Provenance: each value below was estimated by a machine-learned model emulating the named method, and none was calculated or measured. Some random noise has been added.

Property: overall cluster binding energy (all species neutral, positive when more stable than the fully separated parts); system: the vacancy-dopant cluster SiMg2V in α-germanium; estimated HSE06 value: 2.9 eV.
The entry for the GaV complex in diamond-cubic Ge (Fd-3m) with aluminum at an interstitial site attached records the estimated HSE06 interstitial trapping energy (energy before capture minus energy after, neutral charge states throughout) as 4.8 eV.
The value we adopt for the estimated HSE06 binding energy (positive if they attract) (between neutral defects) of a defect pair of substitutional sulfur on the silicon site and scandium at an interstitial site (S_Si–Scᵢ) in zinc-blende Si₀.₅Ge₀.₅ (F4̄3m, No. 216, modeled as an ordered alloy) is 2.2 eV.
Modelling a monovacancy with three As substituted in its first shell in silicon with the Cr_i defect attached with estimated HSE06, one finds that the interstitial detachment energy (cost of moving the added interstitial far from the cluster, all species neutral) is 2.33 eV.
The estimated HSE06 association energy for neutral pair from neutral constituents (> 0 is attractive) for a complex of the tantalum interstitial and the iron interstitial in diamond-cubic Ge is about 1.7 eV.
Evaluating the total binding energy for a vacant site bordered by three B and one Mg in substitutional positions in silicon-I (remark: all defects neutral) with estimated HSE06 gives about 3.47 eV.
Going by estimated HSE06, the trapping energy (energy released when the neutral cluster binds one more neutral interstitial) for gold at an interstitial site trapped by a monovacancy with four Sn substituted in its first shell in Si should be about 2.9 eV.
Question: For the Be-Na pair (Be$_\text{Ge}$–Na$_\text{i}$) in germanium, what is the binding energy E$_{b}$ for neutral defects (> 0 is attractive) in estimated HSE06? Answer: 1.0 eV.
According to estimated HSE06, the binding energy of the complex for neutral pair from neutral constituents (positive if bound) for the strontium-fluorine pair (Sr_Ge–Fᵢ) in diamond-cubic Ge (Fd-3m) equals 1.84 eV.
Here the stepwise interstitial binding energy for a single lithium interstitial held at a vacancy whose nearest neighbours include one Te in Si (remark: all defects neutral) is given by estimated HSE06 as about 1.3 eV.
Based on estimated HSE06, the binding energy (positive if they attract) (between neutral defects) for Na on Ge's site next to interstitial Au in zinc-blende SiGe (F-43m, an ordered alloy) is estimated at 3.50 eV.
Estimated HSE06 | the complex formed when the nickel interstitial joins the dopant-decorated vacancy AsV in elemental silicon-I | interstitial binding energy (relative to the existing neutral cluster and a distant neutral interstitial, positive if bound) | 3.6 eV
At the estimated HSE06 level, the binding energy Eb for neutral pair from neutral constituents (positive = bound) for Ba on Ge's site next to Cu on Si's site in zinc-blende SiGe (F-43m, an ordered alloy) is 2.1 eV.
For a Na–F defect pair (Na_Si–F_Si) in diamond cubic silicon, estimated HSE06 gives the binding energy (positive if they attract) (between neutral defects) as 3.8 eV.
We consider O on Si's site next to interstitial Pt in diamond cubic Si (Fd-3m), for which the estimated HSE06 E_bind (neutral pair from neutral constituents, positive = bound) is about 2.7 eV.
With estimated HSE06, the binding energy (positive if they attract) (between neutral defects) for Li on Si's site next to interstitial W in zinc-blende SiGe (F-43m, an ordered alloy) is 2.1 eV.
The table lists the estimated HSE06 neutral-interstitial binding energy for an interstitial boron atom held at a vacancy decorated with three Zn on adjacent substitutional sites in α-Ge as 2.6 eV.
Note that the estimated HSE06 Eb for neutral pair from neutral constituents (> 0 is attractive) for As_Ge-Cr_Ge in diamond-cubic germanium is about 1.4 eV.
